ML estimates (not simulated directly):

Task: estimate the ML-r2SCAN with HSE06 band edges result for the germanium(110)/Er5Si3 interface (remark: this method failed a lab check; 4f levels left out).
Answer: barrier height ΦBn 0.50 eV

Task: estimate the ML-r2SCAN+rVV10 result for amorphous Lu44Ca23Hf20Si13 oxide (remark: a learned potential made the glass).
Answer: mass per unit volume 7.12 g/cm3

Task: estimate the ML-DFT-r2SCAN result for K3Au3Tl2 (space group Cmcm).
Answer: bulk elastic modulus 25.4 GPa

Task: estimate the ML model of a dielectric-dependent hybrid with spin–orbit coupling result for β-Al1.25In0.5Ga0.25O3/β-Al1.5Ga0.5O3 on β-Ga2O3(010) (remark: this method failed a lab check).
Answer: hole barrier from β-Al1.25In0.5Ga0.25O3 into β-Al1.5Ga0.5O3 -0.02 eV

Q: What does ML-DFT-r2SCAN give for orthorhombic Ac12Mg3Mn4Ga10Pt9 (space group Amm2)?
A: The bulk elastic modulus is 72 GPa.

Q: What does ML-DFT-r2SCAN give for orthorhombic SiTeO5 (space group P212121)?
A: The direction-averaged coefficient of linear thermal expansion (CLTE) at room temperature is 4.9 ×10⁻⁶ K⁻¹.

Q: What does ML-r2SCAN+rVV10 give for Fm-3m Rh(100) on P6/mmm TaB2(0001) (remark: this method failed a lab check)?
A: The work of separation (WoS) is 6.60 J/m^2.

Q: What does ML-DFT-r2SCAN give for tetragonal PdPtZn2 (space group P4/mmm)?
A: The plasma frequency is 6.74 eV.

Task: estimate the ML-r2SCAN with HSE06 band edges result for a P interstitial in rhombohedral GaInP2 (space group R3m) (at the chemical potential limit most favorable to the defect) (remark: further charges may be stable).
Answer: formation energy for EF in the middle of the band gap 2.79 eV

Task: estimate the ML-DFT-r2SCAN result for SrCaY2Si2N6 (space group P1).
Answer: ε_inf 5.28

Task: estimate the ML-DFT-r2SCAN result for In2SiO3 (space group P21).
Answer: formation enthalpy -1.97 eV atom⁻¹

Task: estimate the ML-DFT-r2SCAN result for a stack with a mixed oxide of samarium (75%) and titanium (25%) between amorphous SiO2 and amorphous HfO2 (remark: a learned potential made the glass; this method failed a lab check; the HfO2 is largely crystalline).
Answer: gate threshold voltage shift -0.363 V

Task: estimate the ML-DFT-HSE06 result for Rb2MgVMoAsO10 (space group P1).
Answer: estimated bandgap 4.63 eV

Q: What does ML-r2SCAN+rVV10 give for the cubic iridium(100)/cubic holmium nitride (100) interface (remark: this method failed a lab check)?
A: The work of separation (WoS) is 2.54 J/m^2.

Q: What does ML-DFT-HSE06 give for the (1 1 0) facet of orthorhombic Ag2MgGeS4 (space group Pmn21) (from the bulk band edges)?
A: The ionization energy is 6.15 eV.

Task: estimate the ML-DFT-r2SCAN result for tetragonal MgPt2Ag (space group P4/mmm).
Answer: plasma frequency 6.63 eV

Task: estimate the ML-RPBE result for the (1 1 1) facet of tetragonal Hf2TiRu3 (space group P4/mmm).
Answer: *COOH adsorption energy ΔE from RPBE -1.77 eV

Task: estimate the ML-r2SCAN with HSE06 band edges result for Sc vacancy in ScGaHfO5 (space group Cmc21) (in the growth that favours it most) (remark: further charges may be stable).
Answer: formation energy for EF in the middle of the band gap 2.82 eV

Q: What does ML-DFT-r2SCAN give for the (1 0 0) facet of perovskite GdCrO3?
A: The ΔE_CO* (r2SCAN) is -0.95 eV.

Task: estimate the ML-r2SCAN+rVV10 result for monoclinic Nb2SiO7 (space group C2).
Answer: hole effective mass mh* 3.18 m_e

Task: estimate the ML-DFT-r2SCAN result for Sc2FeZnC (space group P1).
Answer: modulus of rigidity 67 GPa

Q: What does ML-DFT-r2SCAN give for tetragonal PaSnAs (space group I4/mmm)?
A: The bulk elastic modulus is 96 GPa.

Task: estimate the ML-DFT-r2SCAN result for orthorhombic Ba8N2S (space group Pmm2).
Answer: electron-phonon resistivity at 300 K 98 μΩ cm

Q: What does ML-DFT-r2SCAN give for rhombohedral Mg5AlZnBiO10 (space group R3)?
A: The hole effective mass mh* is 4.3 m_e.

Task: estimate the ML-DFT-r2SCAN result for the In2AsP(110)/TaNi3 interface.
Answer: interfacial energy γ 0.87 J/m^2

Q: What does ML-DFT-r2SCAN give for rhombohedral SrCu2Zn (space group R-3m)?
A: The formation enthalpy is -0.15 eV atom⁻¹.

Task: estimate the ML model of a dielectric-dependent hybrid with spin–orbit coupling result for the silver niobate/BiAlxSc1−xO3 (x = 0.25) interface grown on PbSn0.75Ti0.25O3(001) (remark: this method failed a lab check).
Answer: electron barrier from AgNbO3 into BiAl0.25Sc0.75O3 1.06 eV

Q: What does ML-r2SCAN+rVV10 give for cubic YNi4Bi3Te3Se (space group P213)?
A: The plasma frequency is 1.83 eV.

Task: estimate the ML-r2SCAN+rVV10 result for monoclinic Cu2V3O8 (space group C2/m).
Answer: formation enthalpy -2.04 eV atom⁻¹

Q: What does ML-DFT-PBEsol give for orthorhombic YPtBe4 (space group Cmme)?
A: The electron-phonon resistivity at 300 K is 22.6 μΩ cm.

Task: estimate the ML model of the study of a defect (r2SCAN+rVV10, against HSE06's band edges) result for the S interstitial in monoclinic Cu2HgSiTe2Se2 (space group C2) (remark: further charges may be stable).
Answer: mid-gap defect formation energy in the most favourable chemical-potential limit 2.17 eV

Task: estimate the ML-r2SCAN+rVV10 result for BL Ni2BiTe2 (remark: this method failed a lab check).
Answer: reversible work of separation per unit interface area 0.443 J/m^2